ML estimates for possibly hypothetical materials (not simulated directly).

Task: estimate the ML-RPBE result for the AgAl2Mg6(11-21) surface [P-62m, hexagonal].
Answer: carbon adsorption energy calculated with the RPBE functional 2.88 eV

Q: What does ML-r²SCAN give for Li/α-Ga2O3 (0001)?
A: The interface energy per unit area is -6.52 J/m².

Task: estimate the ML-r²SCAN result for Sc5Mg4Rh [P4/mmm].
Answer: G 30.2 GPa

Q: What does ML-r²SCAN give for the CHfNb(01-11) surface [P3m1, trigonal]?
A: The surface energy σ is 2.06 J/m².

Q: What does ML-HSE06 give for amorphous Ge0.32Si0.06Sb0.06Se0.17S0.39 (remark: a learned potential made the glass)?
A: The estimated band gap excluding tail states is 2.28 eV.

Q: What does ML-r2SCAN+rVV10 give for CdGeICl3 [C2/m]?
A: The electron effective mass is 0.54 m_e.

Q: What does an ML model of the study of adsorption in HSE06 (starting from r2SCAN's structures) give for the Bi5Ru19Sb12(10-10) surface [P-62m, hexagonal]?
A: The adsorption energy E_ads of H at the HSE06 level is -0.92 eV.

Q: What does ML-r2SCAN+rVV10 with HSE06 band edges give for C2/m Pt3Si(10-1) on R-3c LaAlO3(01-12), fit 3 (remark: this method failed a lab check)?
A: The n-SBH is 2.83 eV.